Surrogate-model predictions for known or invented materials (not first-principles results)

Calculations on Ta$_{2}$Ru$_{2}$LaBa$_{3}$O$_{12}$ (Cm) with ML-HSE06 yield a predicted bandgap energy of 0.6 eV.

Calculations on sodium periodate (I4$_{1}$/a) with ML-GW (G₀W₀@r2SCAN) yield a predicted bandgap energy of 5.4 eV.

With ML-HSE06, we obtain for WCu$_{2}$Te$_{4}$ (Cmc2$_{1}$) a predicted bandgap energy of 1.0 eV.

With ML-HSE06, we obtain for AlNiCl$_{5}$ (C2/c) a predicted bandgap energy of 4.2 eV.

With ML-HSE06, we obtain for ZnSiO$_{3}$·5H$_{2}$O (P1) a predicted bandgap energy of 6.2 eV.

With ML-HSE06, we obtain for MoMn$_{4}$K$_{6}$P$_{6}$S$_{22}$ (P-1) a predicted bandgap energy of 2.3 eV.

Calculations on BaZnP$_{6}$IrO$_{19}$ (P-1) with ML-G0W0 with spin-orbit coupling yield a predicted bandgap energy of 3.3 eV.

With ML-HSE06, we obtain for Bi$_{7}$Ni$_{8}$WFe$_{8}$ (F-43m) a predicted bandgap energy of 0.0 eV.

With ML-HSE06, we obtain for IrCrSr$_{3}$O$_{6}$ (R-3c) a predicted bandgap energy of 2.8 eV.

With ML-DD-r2SCANH with spin-orbit coupling, we obtain for Zn$_{4}$Li$_{10}$O$_{9}$ (P4$_{2}$/nmc) a predicted bandgap energy of 6.0 eV.

Calculations on CdBaF$_{4}$ (C2/c) with ML-HSE06 yield a predicted bandgap energy of 6.3 eV.

Calculations on Co$_{2}$Sc$_{3}$Y$_{3}$O$_{12}$ (Ia-3d) with ML-HSE06 yield a predicted bandgap energy of 4.2 eV.

With ML-HSE06+D3, we obtain for MgGaSbTe (R3m) a predicted bandgap energy of 1.1 eV.

With ML-HSE06, we obtain for Ba2CaZnO8 (P1) a predicted bandgap energy of 4.4 eV.

With ML-HSE06, we obtain for In$_{3}$Ge$_{3}$PSe$_{6}$S (Cm) a predicted bandgap energy of 1.0 eV.

Calculations on Au2SeBr3 (Pca21) with ML-HSE06 yield a predicted bandgap energy of 0.7 eV.

Calculations on SbP$_{4}$ (Cmc2$_{1}$) with ML-HSEsol yield a predicted bandgap energy of 0.4 eV.

With ML-HSE06, we obtain for AlGa$_{3}$Sb$_{4}$ (P-43m) a predicted bandgap energy of 1.0 eV.

With ML-HSE06, we obtain for Sr$_{2}$GeTe$_{4}$ (P2$_{1}$) a predicted bandgap energy of 1.2 eV.

With ML-HSE06, we obtain for La2CuAlO6 (Pmna) a predicted bandgap energy of 2.0 eV.

With ML-HSE06, we obtain for Rh$_{6}$Co$_{3}$MgCa$_{2}$O$_{15}$ (P-1) a predicted bandgap energy of 2.6 eV.

With ML-HSE06, we obtain for davanite (K2TiSi6O15) a predicted bandgap energy of 5.4 eV.

With ML-HSE06, we obtain for NiB$_{2}$TiO$_{4}$ (C2/m) a predicted bandgap energy of 0.6 eV.

With ML-HSE06, we obtain for Ce$_{2}$RbBr$_{8}$ (P-1) a predicted bandgap energy of 0.2 eV.